# Learned estimates of DFT results for real and hypothetical materials (not simulated directly)

ML-r2SCAN gives Zr6ZnAu (Pm-3) a reflectance (dip in reflectance) of 57.9 %.
ML-r2SCAN predicts that Ca2Al10ZnPt2Rh (Imm2) has a reflectance (dip in reflectance) of 51.2 %.
ML-r2SCAN gives Heusler LuAu2In a reflectance (dip in reflectance) of 47.4 %.
ML-r2SCAN predicts that ZrPSe (Immm) has a reflectance (dip in reflectance) of 37.0 %.
ML-r2SCAN gives Ga5Ir6Zn (Immm) a reflectance (dip in reflectance) of 43.5 %.
ML-r2SCAN predicts that ZrTi3Cu2 (P4mm) has a reflectance (dip in reflectance) of 56.8 %.
ML-r2SCAN gives BaMgAgPt2 (I-4m2) a reflectance (dip in reflectance) of 41.7 %.
ML-r2SCAN predicts that Th6NiZn5 (Cmmm) has a reflectance (dip in reflectance) of 61.5 %.